Estimated by a model fitted to DFT

polar orthorhombic HfO2, Al_Hf-N_i complex; ML-predicted HSE06 (remark: shallow levels aren't counted); +2/+1 level, VBM-referenced 1.78 eV
wurtzite GaN, Li on Ga's site next to interstitial N; surrogate HSE06 (remark: shallow levels aren't counted); transition level for +1/0 relative to the VBM 1.39 eV
ceria (CeO2) (Fm-3m), extra Fe atom between lattice sites as a nearest neighbour of an empty O lattice site; ML-estimated HSE06 (remark: shallow levels aren't counted); E(+5/+4) − E_VBM 1.13 eV
alpha-quartz SiO2 (P3221), V_O-N_i pair; ML-predicted HSE06 (remark: shallow levels aren't counted); ε(+2/+1) referenced to the valence band edge 0.45 eV
alpha-quartz GeO2 (P3121), Cd replacing a Ge atom next to Te substituting for O; ML-estimated HSE06 (remark: shallow levels aren't counted); +4/+3 thermodynamic level (from VBM) 0.82 eV
hexagonal La2O3, Mo_La substitution beside substitutional carbon on the oxygen sublattice; surrogate HSE06 (remark: shallow levels aren't counted); thermodynamic charge transition level (-2/-3) from the valence band 4.61 eV
wurtzite AlN (P63mc), As at a site normally held by N with one Ca atom in place of a host Al atom as its nearest neighbour; ML-HSE06 (remark: shallow levels aren't counted); +5/+4 thermodynamic level (from VBM) 0.04 eV
rock-salt MgO, first-neighbour pair formed by a single C interstitial and an interstitial Li atom; ML-estimated HSE06 (remark: shallow levels aren't counted); transition level for +1/0 relative to the VBM 4.11 eV
2H-WS2 (P63/mmc), Ag replacing a W atom next to substitutional Na on the W sublattice; ML-HSE06 (remark: shallow levels aren't counted); 0/-1 charge-state transition energy above the VBM 0.13 eV
β-Si3N4, first-neighbour pair formed by Y at a site normally held by Si and substitutional C on the Si site; estimated HSE06 (remark: shallow levels aren't counted); thermodynamic charge transition level (0/-1) from the valence band 1.41 eV
bixbyite Sc2O3, Si replacing a Sc atom beside Ca in place of one Sc atom; estimated HSE06 (remark: shallow levels aren't counted); ε(+1/0) − E_V 0.7 eV
zinc-blende InP, As replacing a P atom paired with an O atom occupying a P site; surrogate HSE06 (remark: shallow levels aren't counted); transition level above valence band (+1/0) 1.15 eV
InGaZnO4 (P2/m), Se_O-Y_Zn complex, an ordered alloy; ML-HSE06 (remark: shallow levels aren't counted); transition level above valence band (+3/+2) 0.55 eV
monoclinic ZrO2, extra C atom between lattice sites and Ta substituting for Zr side by side; ML-estimated HSE06 (remark: shallow levels aren't counted); -2/-3 thermodynamic level (from VBM) 5.18 eV
α-Al2O3 (R-3c), S_O substitutional defect and Sc substituting for Al side by side; ML-estimated HSE06 (remark: shallow levels aren't counted); (+5/+4) level measured from the valence band maximum 0.05 eV
HfZrO4 (Pc), Mn at an interstitial site directly beside the H_i defect, an ordered alloy; ML-HSE06 (remark: shallow levels aren't counted); transition level above valence band (0/-1) 4.02 eV